Source of all values: a machine-learned model estimating the named method's output, not calculations or measurements. Some random noise has been added.

For Fe(Si)–H(Si) in Si, we find the ML-estimated HSE06 hybrid DFT complex binding energy (neutral defects, positive means attraction) to be about 2.0 eV.
For the interstitial-to-cluster binding energy of the defect in diamond cubic silicon made by adding the Ru_i defect to the vacancy-dopant cluster Te3V (remark: all defects neutral), ML-estimated HSE06 hybrid DFT yields 1.40 eV.
System: O on Ge's site next to Y on Si's site in zinc-blende SiGe (F-43m, an ordered alloy); functional: ML-estimated HSE06 hybrid DFT; pairing energy for neutral pair from neutral constituents (positive = bound): about 3.7 eV.
For a system consisting of the F–Fe complex (F<sub>Ge</sub>–Fe<sub>Si</sub>) in zinc blende Si<sub>0.5</sub>Ge<sub>0.5</sub> (F-43m, ordered alloy), the ML-estimated HSE06 hybrid DFT binding energy (positive if they attract) (between neutral defects) is about 2.0 eV.
Note on the complex formed by substitutional Li and substitutional Ti in diamond-cubic Ge (Fd-3m): Eb for neutral defects (energy cost of separating the pair) with ML-estimated HSE06 hybrid DFT is 1.91 eV.
The short answer is that the ML-estimated HSE06 hybrid DFT incremental interstitial binding energy for the dopant-decorated vacancy SbV in diamond cubic Si (Fd-3m) with an interstitial Pt atom attached (remark: all defects neutral) is about 4.3 eV.
The neutral-interstitial binding energy that ML-estimated HSE06 hybrid DFT assigns to a complex of one vacancy and four B on adjoining lattice sites in diamond-cubic Ge (Fd-3m) with the Cl interstitial attached is 4.6 eV.
The ML-estimated HSE06 hybrid DFT value of the binding energy for neutral defects (positive = bound) for a vanadium dopant on a Si site paired with a Ru dopant on a Si site in zinc-blende SiGe (ordered alloy structure) is 0.8 eV.
If ML-estimated HSE06 hybrid DFT is used for a single O interstitial bound to a monovacancy with four P substituted in its first shell in germanium, the resulting neutral-interstitial binding energy is about 1.2 eV.
Q: What is the ML-estimated HSE06 hybrid DFT pairing energy for neutral pair from neutral constituents (energy released on pairing) for yttrium replacing germanium adjacent to zirconium replacing silicon in zinc-blende Si0.5Ge0.5 (atomically ordered alloy)? A: 2.50 eV.
Method: ML-estimated HSE06 hybrid DFT; property: binding energy of the complex for neutral pair from neutral constituents (isolated defects minus complex); structure: a substitutional Bi dopant paired with interstitial Cr in α-Ge; value: about 0.31 eV.
For the association energy for neutral pair from neutral constituents (isolated defects minus complex) for the Li–Cu complex (Liᵢ–Cuᵢ) in zinc-blende SiGe (ordered mixed crystal), the ML-estimated HSE06 hybrid DFT value is 0.9 eV.
Question: For one Ru atom in an interstitial position bound to the dopant-decorated vacancy Te2V in α-germanium (remark: all defects neutral), what is the interstitial-to-cluster binding energy in ML-estimated HSE06 hybrid DFT? Answer: about 1.85 eV.
When the Cu–Zr complex (Cuᵢ–Zr_Ge) in zincblende Si₀.₅Ge₀.₅ (atomically ordered alloy) is treated with ML-estimated HSE06 hybrid DFT, the binding energy of the complex for neutral defects (positive means attraction) is 0.8 eV.
Our ML-estimated HSE06 hybrid DFT estimate of the E_bind (neutral pair from neutral constituents, energy released on pairing) for Zn on Si's site next to interstitial Co in zinc-blende SiGe (F-43m, an ordered alloy) is about 1.7 eV.
In this work, the interstitial binding energy (relative to the existing neutral cluster and a distant neutral interstitial, positive if bound) for interstitial Hf added to the vacancy-dopant cluster Se2V in diamond-cubic Ge (Fd-3m, No. 227) at the ML-estimated HSE06 hybrid DFT level is 2.69 eV.
